Output of a DFT surrogate for materials that may not exist.

ML-HSE06 run on Y3NbO7 (No. 20), H_i defect (remark: further charges may be stable) finished: transition level above valence band (0/-1) = 3.56 eV
ML-r2SCAN with HSE06 band edges run on Ga3AlP4 (No. 215), C_P defect (remark: further charges may be stable) finished: transition level above valence band (0/-1) = 0.05 eV
ML-r2SCAN with HSE06 band edges run on KY3F10 (No. 225), Zr_Y defect (remark: further charges may be stable) finished: transition level above valence band (0/-1) = 8.36 eV
ML-HSE06 run on Ge3P4 (No. 121), P_Ge defect (remark: further charges may be stable) finished: transition level above valence band (0/-1) = 0.83 eV
ML-PBE0 run on LaAlO3 (No. 167), Mn_Al defect (remark: further charges may be stable) finished: transition level above valence band (0/-1) = 3.15 eV
ML-r2SCAN+rVV10 with HSE06 band edges run on Ag3NbSe2S2 (No. 35), Ti_Nb defect (remark: further charges may be stable) finished: transition level above valence band (0/-1) = 0.23 eV
ML-HSE06 run on LaVO4 (No. 14), Si_V defect (remark: further charges may be stable) finished: transition level above valence band (0/-1) = 1.04 eV
ML-r2SCAN with HSE06 band edges run on LaP3N6 (No. 205), V_P defect (remark: further charges may be stable) finished: transition level above valence band (0/-1) = 2.08 eV
ML-HSE06 run on MgSiN2 (No. 33), N_i defect (remark: further charges may be stable) finished: transition level above valence band (0/-1) = 2.69 eV
ML-HSE06 run on Ca3VN3 (Cmcm), C on N's site (remark: further charges may be stable) finished: transition level above valence band (0/-1) = 0.82 eV
ML-HSE06 run on In2GeS4 (Pnma), Ga on Ge's site (remark: further charges may be stable) finished: transition level above valence band (0/-1) = 0.85 eV
ML-DD-RSH-CAM run on Bi7S10 (No. 155), V_S defect (remark: further charges may be stable) finished: transition level above valence band (0/-1) = 1.29 eV
ML-HSE06 run on In3AlP4 (P-43m), Mn on In's site (remark: further charges may be stable) finished: transition level above valence band (0/-1) = 0.34 eV
ML-r2SCAN+rVV10 with HSE06 band edges run on As2Se2S (No. 12), C_As defect (remark: further charges may be stable) finished: transition level above valence band (0/-1) = 0.13 eV
ML-r2SCAN+rVV10 with HSE06 band edges run on LaCuCdAs2 (P3m1), Cu vacancy (remark: further charges may be stable) finished: transition level above valence band (0/-1) = 0.00 eV
ML-r2SCAN with HSE06 band edges run on CsNbB2O6 (No. 31), Mo_Nb defect (remark: further charges may be stable) finished: transition level above valence band (0/-1) = 4.09 eV